Approximate values: calculated results with some random noise added.

Based on approximate r2SCAN+rVV10 with HSE06 band edges, the valence offset (film less substrate) for CaAl4O7(100) on a TiO2(101) (P42/mnm) substrate is estimated at -0.39 eV.
For the valence offset (film less substrate) of CsAgO(110) on a Ga2AsP(100) [zincblende (110)] substrate, approximate r2SCAN+rVV10 with HSE06 band edges yields about 0.2 eV.
Result for Bi2Te3(0001) on a GaP(111)B substrate, approximate r2SCAN+rVV10 with HSE06 band edges level, valence offset (film less substrate): -0.28 eV.
With the approximate r2SCAN+rVV10 with HSE06 band edges functional, the valence offset (film less substrate) for P63/mmc InSe(0001) on R-3m KNdS2(0001) (remark: 4f levels left out) works out to -0.92 eV.
Based on approximate r2SCAN+rVV10 with HSE06 band edges, the valence offset (film less substrate) for SnO2(101) on a WS2(0001) substrate is estimated at -2.81 eV.
Turning to SnSe(111) (Cmcm) on a ferroelectric orthorhombic HfO2(110) substrate, the approximate r2SCAN+rVV10 with HSE06 band edges valence offset (film less substrate) amounts to about 3.86 eV.
Evaluating the valence offset (film less substrate) for SrGeO3(10-1) on a NdCuS2(001) substrate (remark: 4f levels left out) with approximate r2SCAN+rVV10 with HSE06 band edges gives about -2.76 eV.
If you need the valence offset (film less substrate) for CuPN2(110) on a ZrSe2(0001) substrate, approximate r2SCAN+rVV10 with HSE06 band edges gives about -0.6 eV.
Based on approximate r2SCAN+rVV10 with HSE06 band edges, the valence offset (film less substrate) for cubic CdSe(110) on a CdSnP2(101) substrate is estimated at about -0.4 eV.
Q: What is the approximate r2SCAN+rVV10 with HSE06 band edges valence offset (film less substrate) for rhombohedral GeTe(11-20) on a BaAgP(10-12) substrate? A: about 0.17 eV.
Note on AlGaAs2(100) [zincblende (110)] on a SrAu2O4(110) substrate: valence offset (film less substrate) with approximate r2SCAN+rVV10 with HSE06 band edges is about 1.52 eV.
Our approximate r2SCAN+rVV10 with HSE06 band edges estimate of the valence offset (film less substrate) for R-3m Ba3V2O8(0001) on P63/mmc BaNiO3(10-10) is -0.27 eV.
The valence offset (film less substrate) for Bi2Se3(0001) on a Cu2CdSiTe4(110) substrate, according to approximate r2SCAN+rVV10 with HSE06 band edges, is -0.4 eV.
In approximate r2SCAN+rVV10 with HSE06 band edges, the valence offset (film less substrate) associated with AlAs(111)A on a CdCl2(0001) substrate is 4.6 eV.
